Machine-learning estimates, not calculations

{"compound": "quartz (SiO2)", "space_group": "P3221", "system": "Hf on Si's site next to Sr on Si's site", "method": "ML-estimated HSE06", "pair binding energy for a Fermi level at mid-gap [eV]": 0.11}
{"compound": "bixbyite In2O3", "space_group": "Ia-3", "system": "N occupying one O site and Ba on the In sublattice side by side", "method": "surrogate HSE06", "remark": "shallow levels aren't counted", "transition level above valence band (+1/0) [eV]": 2.23}
{"compound": "monoclinic ZrO2", "system": "complex of one Fe atom in an interstitial position and B on the Zr sublattice at nearest-neighbour separation", "method": "estimated HSE06", "binding energy (positive if they attract) (B_Zr(-1) + Fe_i(+1) → B_Zr–Fe_i(0)) [eV]": 1.5}
{"compound": "zinc-blende InP", "system": "K_In-Fe_i pair", "method": "ML-HSE06", "energy released by the reaction K_In(-1) + Fe_i(+1) → K_In–Fe_i(0) [eV]": 1.31}